1. MgV2H8C3O6 (space group P-1): ML-r²SCAN+rVV10 hole mass (along c) 9.5 m_e
2. RbBeAgSe2 (space group Cmme): ML-r²SCAN+rVV10 hole mass (along c) 1.25 m_e
3. SnGa$_{8}$Te$_{3}$P$_{2}$S$_{11}$ (space group P2$_{1}$/c): ML-r²SCAN hole mass (along c) 3.0 m_e
4. Mg2Ga3CrSe8 (space group R-3m): ML-r²SCAN hole mass (along c) 2.17 m_e
5. Ba2PbNpO6 (space group C2/m): ML-r²SCAN hole mass (along c) 2.52 m_e
6. MgLaGeCl (space group R$\bar{3}$m): ML-r²SCAN+rVV10 hole mass (along c) 17.0 m_e
7. Ba$_{2}$AsN$_{3}$ (space group Cmce): ML-r²SCAN hole mass (along c) 2.05 m_e
8. La6UO12 (space group R-3): ML-r²SCAN hole mass (along c) 7.5 m_e
9. GaIn$_{2}$As$_{3}$O$_{12}$ (space group R$\bar{3}$c): ML-r²SCAN hole mass (along c) 5.5 m_e
10. Lu$_{3}$AsS$_{6}$ (space group Cmc2$_{1}$): ML-r²SCAN hole mass (along c) 1.03 m_e
11. samarium manganese oxide SmMnO$_{3}$ (space group P6$_{3}$cm): ML-r²SCAN+U hole mass (along c) 7.8 m_e
12. tetragonal MoPr$_{2}$O$_{6}$ (space group I4$_{1}$/acd): ML-r²SCAN hole mass (along c) 3.5 m_e
13. Cs2ScGe2Se6 (space group R-3): ML-r²SCAN hole mass (along c) 11.2 m_e
14. Cu4Ni3Bi3Te3Au2O26 (space group P-1): ML-r²SCAN+U hole mass (along c) 5.6 m_e
15. AgLaAsTe3 (space group P1): ML-r²SCAN+rVV10 hole mass (along c) 1.03 m_e
16. ZnAg$_{2}$GeSe$_{2}$S$_{2}$ (space group Fmm2): ML-r²SCAN+rVV10 hole mass (along c) 1.20 m_e
17. BaLuSi4N7 (space group P63mc): ML-r²SCAN hole mass (along c) 0.84 m_e
18. potassium silver aluminum phosphide K$_{2}$AgAlP$_{2}$ (space group Cmce): ML-r²SCAN hole mass (along c) 0.79 m_e
19. rubidium sodium uranium oxide Rb$_{2}$Na$_{4}$UO$_{6}$ (space group P$\bar{3}$m1): ML-r²SCAN hole mass (along c) 6.3 m_e
20. Na7Ho3Np2F24 (space group P-3m1): ML-r²SCAN hole mass (along c) 49 m_e
21. C$_{6}$H$_{7}$Br$_{2}$N (space group P2$_{1}$/c): ML-r²SCAN+rVV10 hole mass (along c) 2.58 m_e
22. B10Pb8Br4N2Pt (space group Pc): ML-r²SCAN+rVV10 hole mass (along c) 0.75 m_e
23. C10Na10AsN11 (space group Cmc21): ML-r²SCAN+rVV10 hole mass (along c) 10.4 m_e
24. WHo$_{6}$EuNCl$_{2}$O$_{14}$ (space group P$\bar{1}$): ML-r²SCAN+rVV10 hole mass (along c) 11.9 m_e